Estimated by a model fitted to DFT

compound & functional & remark & ideal work of separation (W$_{sep}$) [J m-2] \\
\hline
tetragonal Hf$_3$Ge$_2$(100)/hexagonal CdSe(10$\bar{1}$0) stack & estimated r²SCAN+rVV10 & this method failed a lab check: work of separation & 2.03 \\
tetragonal Sn(100)/α-Ge$_3$N$_4$(10$\bar{1}$0) stack & estimated r²SCAN+rVV10 & this method failed a lab check: work of separation & 1.85 \\
Pm-3m HoTl(111) on P63/mmc Ti(0001) & estimated r²SCAN+rVV10 & - & 2.75 \\
tetragonal CuBSe$_2$(101)/rhombohedral LaAlO$_3$(01$\bar{1}$2) stack & estimated r²SCAN+rVV10 & - & 1.34 \\